Approximate values from a learned model for real and hypothetical materials (not calculations)

compound, space group, method, result
Ag12AlSn3, P4/mmm, ML-DFT-r2SCAN, 700–1350 nm absorption cross section per volume of a sphere in water in the small-particle limit 1.72 μm²/μm³
La2NiZn2, Cmcm, ML-DFT-r2SCAN, energy of formation including the spin-orbit interaction -0.32 eV/atom
NaNiAuO4, Imma, ML-r2SCAN+U, speed of sound (transverse waves) 2.26 km/s
AlCu2Ga2, P-3m1, ML-DFT-r2SCAN, T_lum (film thickness 10 nm) 10.9 %